Machine-learning estimates, not calculations

When Si replacing a Hf atom paired with a Li_i interstitial in m-HfO2 is calculated with surrogate HSE06, the charge-conserving binding energy for Si_Hf(-1) + Li_i(+1) → Si_Hf–Li_i(0) is 1.08 eV.